Surrogate-model predictions for real and hypothetical materials.

formula; functional; remark; p-SBH [eV]
ZrCr2 contact to β-Ga2O3(001); ML-r2SCAN with HSE06 band edges; this method failed a lab check; 4.20